Estimated by a model fitted to DFT

formula	theory	remark	work of separation [J/m²]
Y(0001) bonded to Li3PO4(010)	ML-predicted r²SCAN+rVV10	this method failed a lab check: a work of adhesion's change between two substrates	0.78
LaZn5(11-21) (P6/mmm) covered by Cu3Al(100) (Pmmn)	ML-predicted r²SCAN+rVV10	-	2.74
ZnAl2Se4(100) (I-4) covered by LaZn(100) (Pm-3m)	ML-predicted r²SCAN+rVV10	this method failed a lab check: work of separation	1.86
IrAs3(100) (Im-3) covered by SrO(100) (Fm-3m)	ML-predicted r²SCAN+rVV10	-	0.73
Si3N4(10-10) (P63/m) covered by ThRh3(111) (Pm-3m)	ML-predicted r²SCAN+rVV10	this method failed a lab check: work of separation	2.97
SrZrN2(10-14) (R-3m) covered by Ba2ZnAs2(010) (Ibam)	ML-predicted r²SCAN+rVV10	-	0.81
Mo3Te4(10-11) (R-3) covered by TiSi(210) (Pnma)	ML-predicted r²SCAN+rVV10	-	1.33
Pnnm OsAs2(101) on P4/nmm AcOCl(001)	ML-predicted r²SCAN+rVV10	-	0.79